Wherever a method is named below, the value is a machine-learned estimate of what it would give, not a calculation or measurement. Some random noise has been added.

Our ML-predicted r2SCAN meta-GGA estimate of the segregation energy (negative when the best interface site is more stable than a site inside the semiconductor) for one C atom in an interstitial position located at the Si (100)/Pb boundary (remark: an idealized interface) is -1.63 eV.
Method: ML-predicted r2SCAN meta-GGA; property: segregation energy (dopant energy at the best interface site minus that inside the semiconductor); structure: one As atom in place of a host Si atom in the interfacial region of Ti3Cu4/Si (100) (remark: an idealized interface); value: -1.01 eV.
Our ML-predicted r2SCAN meta-GGA estimate of the segregation energy for interstitial Pt where V3Ir (relaxed from COD 1523683) meets Si (100) (remark: an idealized interface) is -2.1 eV.
Note that the ML-predicted r2SCAN meta-GGA segregation energy (dopant energy at the best interface site minus that inside the semiconductor) for F at an interstitial site where HfMo2 meets SiGe (100) (remark: an idealized interface) is -1.4 eV.
In ML-predicted r2SCAN meta-GGA, the best-site segregation energy associated with substitutional S on the Si site where PtSn2 meets Si (100) (remark: an idealized interface) is about -2.1 eV.
Checked the ML-predicted r2SCAN meta-GGA segregation energy (best interface site versus semiconductor bulk, negative values favour pile-up) for one B atom in place of a host Ge atom in the interfacial region of PtPb4 (relaxed from COD 1539051)/Ge (111) (remark: an idealized interface) and got about -0.1 eV.
As for Mg occupying one Si site in the interfacial region of Mo3Si/Si (111) (remark: an idealized interface), the bulk-to-interface transfer energy (dopant energy at the best interface site minus that in the semiconductor) with ML-predicted r2SCAN meta-GGA comes out at about -3.0 eV.
Here the segregation energy per dopant atom for a single B atom replacing Ge sitting between the Er5Si3 film and the Ge (100) surface (remark: an idealized interface) is given by ML-predicted r2SCAN meta-GGA as -0.8 eV.
For reference, the ML-predicted r2SCAN meta-GGA bulk-to-interface transfer energy (dopant energy at the best interface site minus that in the semiconductor) for one Se atom in place of a host Si atom at the interface of Si (100) with an overlayer of Cd (remark: an idealized interface) is about -2.24 eV.
System: substitutional In on the Si site where CrGe (FeSi type) meets Si (111) (remark: an idealized interface); functional: ML-predicted r2SCAN meta-GGA; minimum segregation energy (interface minus semiconductor interior, at the most favourable site): about -1.13 eV.
With exchange and correlation described by ML-predicted r2SCAN meta-GGA, the interfacial segregation energy (energy at the preferred interface site, taking the semiconductor interior as zero) for one Ti atom in an interstitial position sitting between the Er film and the Si (110) surface (remark: an idealized interface) is -1.6 eV.
With exchange and correlation described by ML-predicted r2SCAN meta-GGA, the energy of segregation (dopant at the optimal interface site minus dopant in the semiconductor) for S on a host lattice site at the interface of Ca on Si (110) (remark: an idealized interface) is about -2.4 eV.
For an interface between Zn (hcp) and Ge (100) containing one C atom in place of a host Ge atom (remark: an idealized interface), the ML-predicted r2SCAN meta-GGA interface segregation energy is -0.2 eV.
For the dopant segregation energy (best interface site relative to the semiconductor interior, negative if the interface is preferred) of an extra Li atom between lattice sites in the interfacial region of Pt/Si (100) (remark: an idealized interface), ML-predicted r2SCAN meta-GGA yields -1.42 eV.
For the segregation energy (energy change on moving the dopant from inside the semiconductor to its most stable interface site) of the Sn-on-Si substitution at the interface of Si (100) with an overlayer of Nb (remark: an idealized interface), ML-predicted r2SCAN meta-GGA yields -0.1 eV.
For substitutional Sn at the Be/Si (110) interface (remark: an idealized interface), the ML-predicted r2SCAN meta-GGA interface segregation energy (lowest-energy interface site minus semiconductor bulk site) is -0.09 eV.
When an extra Ni atom between lattice sites at the Mg2La/Si (111) interface (remark: an idealized interface) is treated with ML-predicted r2SCAN meta-GGA, the minimum segregation energy (interface minus semiconductor interior, at the most favourable site) is about -1.7 eV.
